Surrogate-model predictions

Compound  Method  Remark  Work of separation [J/m²]
R-3m PtTe(0001) on top of F-43m CuBr(111)A  surrogate r2SCAN+rVV10  this method failed a lab check: work of separation  0.6
P42/mnm ZnF2(110) on top of I4/mmm Rb2CaH4(001)  surrogate r2SCAN+rVV10  -  0.4